These calculated values have been blurred a little, so none is exact

Task: estimate the approximate HSE06 result for S on O's site next to Si on Hf's site in monoclinic HfO2 (remark: the host may rearrange around S_O–Si_Hf(+8); S_O–Si_Hf(+8) may not be converged; S_O–Si_Hf(+4) has rearranged away from the named sites; a level of S_O–Si_Hf may be missing).
Answer: +8/+4 thermodynamic level (from VBM) 0.12 eV